Estimated by a model fitted to DFT

Task: estimate the surrogate r²SCAN+rVV10 result for NaCl-type HoS(100) on a cubic C(100) substrate (remark: this method failed a lab check: work of separation).
Answer: W$_{sep}$ 2.14 J m-2

Q: What does surrogate r²SCAN+rVV10 give for α-W(110) on a rhombohedral LiPb(10$\bar{1}$1) substrate?
A: The W$_{sep}$ is 2.26 J m-2.

Q: What does surrogate r²SCAN+rVV10 give for cubic ScAl$_3$(111) on a tetragonal TaO$_2$(100) substrate?
A: The W$_{sep}$ is 1.78 J m-2.

Q: What does surrogate r²SCAN+rVV10 give for tetragonal CaMoO$_4$(001) on an orthorhombic AlGaN$_2$(100) [wurtzite (11-20)] substrate?
A: The W$_{sep}$ is 2.24 J m-2.

Task: estimate the surrogate r²SCAN+rVV10 result for Pt(111) on top of Ag₂BaSnSe₄(010) (remark: this method failed a lab check: work of separation).
Answer: W$_{sep}$ 1.71 J m-2

Task: estimate the surrogate r²SCAN+rVV10 result for tetragonal Sr$_4$P$_2$O(001) on a tetragonal BAsO$_4$(100) substrate.
Answer: W$_{sep}$ 0.71 J m-2

Task: estimate the surrogate r²SCAN+rVV10 result for L21 Co$_2$FeAl(111) on a hexagonal Ru(0001) substrate.
Answer: W$_{sep}$ 4.7 J m-2

Task: estimate the surrogate r²SCAN+rVV10 result for fcc Pb(110) on a cubic Laves phase YNi$_2$(111) substrate.
Answer: W$_{sep}$ 2.35 J m-2

Q: What does surrogate r²SCAN+rVV10 give for rhombohedral Pt$_2$Te$_3$(0001) on a tetragonal CuAl$_2$(101) substrate?
A: The W$_{sep}$ is 0.78 J m-2.

Q: What does surrogate r²SCAN+rVV10 give for anti-ThCr2Si2-type La$_2$BiO$_2$(103) on an α-Ti$_3$SiC$_2$(0001) substrate?
A: The W$_{sep}$ is 2.65 J m-2.

Task: estimate the surrogate r²SCAN+rVV10 result for Fd-3m YIr2(100) on Fm-3m Pt(111).
Answer: W$_{sep}$ 4.07 J m-2

Task: estimate the surrogate r²SCAN+rVV10 result for cubic ScNiSb(110) on a cubic ZnS(110) substrate.
Answer: W$_{sep}$ 1.1 J m-2

Task: estimate the surrogate r²SCAN+rVV10 result for cubic NbO(110) on a cubic BaSnO$_3$(100) substrate (remark: this method failed a lab check: work of separation).
Answer: W$_{sep}$ 2.22 J m-2

Task: estimate the surrogate r²SCAN+rVV10 result for trigonal SrZn$_2$P$_2$(0001) on a cubic BeSe(110) substrate.
Answer: W$_{sep}$ 0.47 J m-2

Q: What does surrogate r²SCAN+rVV10 give for orthorhombic Cr$_3$C$_2$(101) on an orthorhombic BaPdS$_2$(110) substrate (remark: this method failed a lab check: work of separation)?
A: The W$_{sep}$ is 1.79 J m-2.

Q: What does surrogate r²SCAN+rVV10 give for cubic InAs(110) on an orthorhombic Ag$_2$SeO$_4$(011) substrate?
A: The W$_{sep}$ is 0.95 J m-2.